Machine-learning estimates, not calculations

compound & symmetry & case & method & remark & result \\
\hline
AlN & - & As–C defect pair (As$_\text{Al}$–C$_\text{N}$) & ML-predicted HSE06 hybrid DFT & shallow levels aren't counted & transition level above valence band (+2/+1) 0.06 eV \\
low quartz (SiO$_2$) & - & Cu–H defect pair (Cu$_\text{i}$–H$_\text{i}$) & ML-estimated HSE06 hybrid DFT & shallow levels aren't counted & transition level above valence band (0/-2) 7.19 eV \\
GaN & - & Ge–W defect pair (Ge$_\text{Ga}$–W$_\text{Ga}$) & ML-estimated HSE06 hybrid DFT & shallow levels aren't counted & transition level above valence band (+3/+2) 1.42 eV \\
cubic Cu$_2$O & No. 224 & Na–Be defect pair (Na$_\text{Cu}$–Be$_\text{i}$) & estimated HSE06 hybrid DFT & shallow levels aren't counted & transition level above valence band (+1/0) 1.49 eV \\
polar orthorhombic HfO$_2$ & No. 29 & Sr–Cu defect pair (Sr$_\text{Hf}$–Cu$_\text{i}$) & surrogate HSE06 hybrid DFT & shallow levels aren't counted & transition level above valence band (+1/0) 1.02 eV \\
cubic BAs & F-43m & Si on B's site next to Sr on B's site & ML-estimated HSE06 hybrid DFT & shallow levels aren't counted & transition level above valence band (+1/0) 0.55 eV \\
α-Al$_2$O$_3$ & No. 167 & Ga–C defect pair (Ga$_\text{Al}$–C$_\text{i}$) & ML-estimated HSE06 hybrid DFT & shallow levels aren't counted & transition level above valence band (+4/+2) 2.09 eV \\
HfZrO4 & Pc & As on Hf's site next to Y on Hf's site, an ordered alloy & surrogate HSE06 hybrid DFT & shallow levels aren't counted & transition level above valence band (0/-2) 3.59 eV \\